Properties predicted by machine learning (not simulated directly).

## HoV4Al8 [I4/mmm]
ML-r2SCAN meta-GGA results
Poisson ratio: 0.177

## Mn13Fe7Si3N7 [No. 198]
ML-r2SCAN meta-GGA results
zero point energy: 54.2 meV/atom